Crystal	Space group	Case	Functional	Remark	Result
ZnIn4P4Te	R3m	Pt on In's site	an ML model of the study of a defect (r2SCAN+rVV10, against HSE06's band edges)	further charges may be stable	defect formation energy for a midgap Fermi level, minimized over the allowed atomic chemical potentials 2.7 eV
cubic mercury(II) sulfide (HgS)	F-43m, No. 216	Ta substitutional on Hg, in the growth that favours it most	ML-r2SCAN+rVV10 with HSE06 band edges	further charges may be stable	defect formation energy E^f for a mid-gap Fermi level 0.5 eV
monoclinic bismuth orthoarsenate (BiAsO₄)	P2₁/c, No. 14	Sn substitutional on Bi, in the growth that favours it most	ML-r2SCAN with HSE06 band edges	further charges may be stable	defect formation energy E^f for a mid-gap Fermi level 1.6 eV
rhombohedral CaSnF₆ (calcium tin fluoride)	R-3, No. 148	Al substitutional on Sn, in the growth that favours it most	ML-r2SCAN with HSE06 band edges	further charges may be stable	defect formation energy E^f for a mid-gap Fermi level 0.2 eV
orthorhombic Y₃GaS₆ (yttrium gallium sulfide)	Cmc2₁, No. 36	Ge substitutional on S, in the growth that favours it most	ML-r2SCAN with HSE06 band edges	further charges may be stable	defect formation energy E^f for a mid-gap Fermi level 2.9 eV
orthorhombic CdMgSe₂ (cadmium magnesium selenide)	Pna2₁, No. 33	Se antisite on the Cd site, in the growth that favours it most	ML-r2SCAN with HSE06 band edges	further charges may be stable	defect formation energy E^f for a mid-gap Fermi level 1.7 eV
Na2SrHgSb2	Pmc21	Hg on Na's site, in the growth that favours it most	ML-r2SCAN+rVV10 with HSE06 band edges	further charges may be stable	defect formation energy E^f for a mid-gap Fermi level 0.4 eV
Zn3CaTe4	I-42m	Te on Zn's site, in the growth that favours it most	ML-r2SCAN+rVV10 with HSE06 band edges	further charges may be stable	defect formation energy E^f for a mid-gap Fermi level 1.4 eV
monoclinic Ca₃AlP₃ (calcium aluminum phosphide)	P2₁/c, No. 14	missing Ca atom, in the growth that favours it most	ML-r2SCAN+rVV10 with HSE06 band edges	further charges may be stable	defect formation energy E^f for a mid-gap Fermi level 1.5 eV
orthorhombic BaZn₂O₃ (barium zinc oxide)	Immm, No. 71	K substitutional on Ba, in the growth that favours it most	ML-r2SCAN with HSE06 band edges	further charges may be stable	defect formation energy E^f for a mid-gap Fermi level -0.4 eV
GaSb	P63mc	Zn on Ga's site, in the growth that favours it most	ML-r2SCAN+rVV10 with HSE06 band edges	further charges may be stable	defect formation energy E^f for a mid-gap Fermi level -0.2 eV
LaNb7O12	P21/c	interstitial Co, in the growth that favours it most	ML-r2SCAN with HSE06 band edges	further charges may be stable	defect formation energy E^f for a mid-gap Fermi level 1.7 eV